Estimated by a model fitted to DFT

Pm3̄m LaPb₃(110)/P6₃mc AlN(112̄0) junction
functional: estimated r²SCAN+rVV10
remark: this method failed a lab check: work of separation
work of separation: 1.01 J/m²

P3̄m1 CaMg₂N₂(0001)/I4₁/a HfGeO₄(112) junction
functional: estimated r²SCAN+rVV10
work of separation: 2.05 J/m²

Pm3̄m TaIr₃(100)/Pmmn Ag₃Sn(001) junction
functional: estimated r²SCAN+rVV10
work of separation: 3.2 J/m²

F-43m ScPdSb(110) on Pnma LaGaO3(100)
functional: estimated r²SCAN+rVV10
work of separation: 1.54 J/m²

Fd3̄m YRh₂(110)/P6₃/mmc Zn(0001) junction
functional: estimated r²SCAN+rVV10
work of separation: 3 J/m²

Fm3̄m Rh(110)/I4/mcm TlInSe₂(100) junction
functional: estimated r²SCAN+rVV10
remark: this method failed a lab check: work of separation
work of separation: 1.8 J/m²

I4̄2d CdSnAs₂(101)/P4̄m2 InGaSb₂(100) [zincblende (110)] junction
functional: estimated r²SCAN+rVV10
work of separation: 0.76 J/m²

P63/mmc Sr(0001) on I4/mcm Ba3SiO5(001)
functional: estimated r²SCAN+rVV10
remark: this method failed a lab check: work of separation
work of separation: 0.82 J/m²

I4/mmm TiAl₃(101)/Pm3̄m TbMg(100) junction
functional: estimated r²SCAN+rVV10
work of separation: 2.71 J/m²

P6₃/mmc Dy(0001)/C2/m CoGe(100) junction
functional: estimated r²SCAN+rVV10
work of separation: 3.47 J/m²

Fm-3m Pt(110) on I4/mmm Rb2HgO2(101)
functional: estimated r²SCAN+rVV10
remark: this method failed a lab check: work of separation
work of separation: 1.19 J/m²

Pmmn Ag3Sn(021) on Pnnm RuSb2(010)
functional: estimated r²SCAN+rVV10
remark: this method failed a lab check: work of separation
work of separation: 1.33 J/m²